Estimates from a network trained on simulations for known or invented materials (not calculations).

When amorphous (SiO<sub>2</sub>)<sub>0.582</sub>(Al<sub>2</sub>O<sub>3</sub>)<sub>0.22</sub>(La<sub>2</sub>O<sub>3</sub>)<sub>0.199</sub> is calculated with ML-r²SCAN+rVV10 (remark: a learned potential made the glass), the Young's modulus is 83 GPa.

We ran ML-PBEsol on Mn<sub>3</sub>GaCu<sub>3</sub>Si<sub>2</sub> (space group P2, monoclinic) and found that its bulk modulus is 174 GPa.

When Li2PbGeTe4 (space group I-42m) is calculated with ML-r²SCAN, the electronic permittivity by r2SCAN is 11.

When C<sub>7</sub>H<sub>11</sub>Cl<sub>3</sub>O (space group P-1, triclinic) is calculated with ML-DD-r²SCANH with spin-orbit coupling, the predicted band gap is 7.9 eV.

We ran ML-HSE06 on Cs<sub>2</sub>NaAg<sub>2</sub>Cl<sub>6</sub> (space group C2/m, monoclinic) and found that its predicted band gap is 0.0 eV.

We ran ML-r²SCAN+rVV10 on magnesium indium sulfide (100)/titanium aluminide (110) (remark: this method failed a lab check) and found that its work of separation is 2.2 J/m².

When Sc<sub>8</sub>C<sub>3</sub>As<sub>2</sub> (110) (space group C2/m, monoclinic) is calculated with ML-r²SCAN, the work function is 3.2 eV.

When Ba<sub>3</sub>Gd<sub>4</sub>O<sub>9</sub> (space group R32, rhombohedral) is calculated with ML-r²SCAN, the static dielectric constant is 30.

When diplatinum silicide (100) deposited on ceria(111) is calculated with ML-r²SCAN+rVV10 with HSE06 band edges (remark: this method failed a lab check), the electron barrier is 0.8 eV.

When NaBO<sub>2</sub> (space group P2<sub>1</sub>, monoclinic) is calculated with ML-HSE06, the predicted band gap is 6.3 eV.

When hexagonal NaCaCe2(CO3)4F (space group #194) is calculated with ML-r²SCAN+U and HSE06, the electronic permittivity is 2.8.

When amorphous (SiO<sub>2</sub>)<sub>0.66</sub>(MgO)<sub>0.28</sub>(TiO<sub>2</sub>)<sub>0.06</sub> is calculated with ML-r²SCAN (remark: a learned potential made the glass), the static dielectric constant is 6.0.

When BiNiTe (space group P3m1) is calculated with ML-r²SCAN, the bulk modulus is 43 GPa.

We ran ML-r²SCAN+rVV10 with HSE06 band edges on lanthanum oxychloride (001) with a nickel monoaluminide (110) overlayer and found that its electron barrier is 2.3 eV.

When La<sub>2</sub>Hf<sub>2</sub>O<sub>7</sub> (111) (space group Fd-3m, cubic) (from the bulk band edges) is calculated with ML-r²SCAN, the ionization energy is 5.8 eV.

We ran ML-r²SCAN on Mg<sub>3</sub>MoN<sub>4</sub> (space group R3, rhombohedral) (remark: without LO-TO splitting) and found that its highest zone-center phonon frequency is 885 cm-1.